# Neural-network predictions for real and hypothetical materials

Calculations on 63.5HfO$_2$–13.5La$_2$O$_3$–18.8SiO$_2$–4.1Al$_2$O$_3$ glass (mol%) with ML-r2SCAN meta-GGA (remark: a learned potential made the glass) yield a static relative permittivity ε$_r$ of 16.9. With ML-r2SCAN meta-GGA, we obtain for amorphous In57S23Mo20 oxide (remark: a learned potential made the glass) a static relative permittivity ε$_r$ of 12.4. Calculations on P$_{66}$N$_{34}$ glass (ρ = 2.305 g/cm³) with ML-r2SCAN meta-GGA (remark: a learned potential made the glass) yield a static relative permittivity ε$_r$ of 11.4. With ML-r2SCAN meta-GGA, we obtain for amorphous Hf55Mo28Ta17 oxide (remark: a learned potential made the glass) a static relative permittivity ε$_r$ of 16.7. With ML-r2SCAN meta-GGA, we obtain for amorphous Zn66Sn34 oxide (remark: a learned potential made the glass) a static relative permittivity ε$_r$ of 14.3. With ML-r2SCAN meta-GGA, we obtain for Si$_{0.73}$Zr$_{0.27}$O$_{1.021}$N$_{0.653}$ glass (remark: a learned potential made the glass) a static relative permittivity ε$_r$ of 9.7. Calculations on Al$_{0.62}$B$_{0.29}$Zr$_{0.09}$O$_{0.233}$N$_{0.875}$ glass with ML-r2SCAN meta-GGA (remark: a learned potential made the glass) yield a static relative permittivity ε$_r$ of 10.6. With ML-r2SCAN meta-GGA, we obtain for Al$_{0.66}$Sr$_{0.2}$Hf$_{0.14}$O$_{0.546}$N$_{0.616}$ glass (remark: a learned potential made the glass) a static relative permittivity ε$_r$ of 12.2. With ML-r2SCAN meta-GGA, we obtain for 56MgO–32ZnO–12HfO$_2$ glass (mol%) (remark: a learned potential made the glass) a static relative permittivity ε$_r$ of 12.4. Calculations on 87ZrO$_2$–9.3SiO$_2$–3.6Al$_2$O$_3$ glass (mol%) with ML-r2SCAN meta-GGA (remark: a learned potential made the glass) yield a static relative permittivity ε$_r$ of 20.7. Calculations on amorphous Ti87Mg13 oxynitride with 49% N with ML-r2SCAN meta-GGA (remark: a learned potential made the glass) yield a static relative permittivity ε$_r$ of 33.4. Calculations on Zr$_{0.77}$Al$_{0.23}$O$_{1.002}$N$_{0.589}$ glass with ML-r2SCAN meta-GGA (remark: a learned potential made the glass) yield a static relative permittivity ε$_r$ of 24.2. With ML-r2SCAN meta-GGA, we obtain for amorphous Hf64Si28Ta8 oxide (remark: a learned potential made the glass) a static relative permittivity ε$_r$ of 13.1. With ML-r2SCAN meta-GGA, we obtain for Si$_{0.66}$Al$_{0.34}$O$_{1.264}$N$_{0.377}$ glass (remark: a learned potential made the glass) a static relative permittivity ε$_r$ of 6.23. Calculations on Si$_{0.55}$Ca$_{0.33}$Al$_{0.12}$O$_{1.112}$N$_{0.332}$ glass with ML-r2SCAN meta-GGA (remark: a learned potential made the glass) yield a static relative permittivity ε$_r$ of 8.8. Calculations on 49.3Al$_2$O$_3$–50.7TiO$_2$ glass (mol%) with ML-r2SCAN meta-GGA (remark: a learned potential made the glass) yield a static relative permittivity ε$_r$ of 14.1. With ML-r2SCAN meta-GGA, we obtain for 63.9Al$_2$O$_3$–36.1GeO$_2$ glass (mol%) (remark: a learned potential made the glass) a static relative permittivity ε$_r$ of 8.9. Calculations on Hf$_{0.66}$Y$_{0.34}$O$_{0.452}$N$_{0.918}$ glass with ML-r2SCAN meta-GGA (remark: a learned potential made the glass) yield a static relative permittivity ε$_r$ of 23.7. Calculations on amorphous In38W33Zn15As14 oxide with ML-r2SCAN meta-GGA (remark: a learned potential made the glass) yield a static relative permittivity ε$_r$ of 12.7. Calculations on 62.5Ta$_2$O$_5$–33.3SiO$_2$–4.2Nb$_2$O$_5$ glass (mol%) with ML-r2SCAN meta-GGA (remark: a learned potential made the glass) yield a static relative permittivity ε$_r$ of 14.5. With ML-r2SCAN meta-GGA, we obtain for 51.1HfO$_2$–35.2TiO$_2$–13.6La$_2$O$_3$ glass (mol%) (remark: a learned potential made the glass) a static relative permittivity ε$_r$ of 22.6. Calculations on Bi$_{0.88}$La$_{0.07}$Y$_{0.05}$O$_{0.879}$N$_{0.414}$ glass with ML-r2SCAN meta-GGA (remark: a learned potential made the glass) yield a static relative permittivity ε$_r$ of 26.3. With ML-r2SCAN meta-GGA, we obtain for 52.7Y$_2$O$_3$–19.8ZrO$_2$–15.3SiO$_2$–12.2ZnO glass (mol%) (remark: a learned potential made the glass) a static relative permittivity ε$_r$ of 17.8. Calculations on amorphous Sn55In17Ta15Zn13 oxide with ML-r2SCAN meta-GGA (remark: a learned potential made the glass) yield a static relative permittivity ε$_r$ of 15.8. With ML-r2SCAN meta-GGA, we obtain for amorphous Zr44Si25La16Fe15 oxide (remark: a learned potential made the glass) a static relative permittivity ε$_r$ of 16.6. With ML-r2SCAN meta-GGA, we obtain for Sb$_{28}$Ge$_{13}$Si$_{46}$Se$_{13}$ glass (remark: a learned potential made the glass) a static relative permittivity ε$_r$ of 19.4. With ML-r2SCAN meta-GGA, we obtain for 69HfO$_2$–31WO$_3$ glass (mol%) (remark: a learned potential made the glass) a static relative permittivity ε$_r$ of 15.2. With ML-r2SCAN meta-GGA, we obtain for 67.5HfO$_2$–17.2Y$_2$O$_3$–15.2Al$_2$O$_3$ glass (mol%) (remark: a learned potential made the glass) a static relative permittivity ε$_r$ of 17.1. Calculations on amorphous Ti69Ta31 oxide with ML-r2SCAN meta-GGA (remark: a learned potential made the glass) yield a static relative permittivity ε$_r$ of 26.6. Calculations on P$_{71}$H$_{19}$C$_5$O$_5$ glass (ρ = 1.943 g/cm³) with ML-r2SCAN meta-GGA (remark: a learned potential made the glass) yield a static relative permittivity ε$_r$ of 10.6. Calculations on amorphous B74Na19Al7 oxide with ML-r2SCAN meta-GGA (remark: a learned potential made the glass) yield a static relative permittivity ε$_r$ of 4.84. Calculations on amorphous Si48Ca25Ni14Al13 oxide with ML-r2SCAN meta-GGA (remark: a learned potential made the glass) yield a static relative permittivity ε$_r$ of 7.50.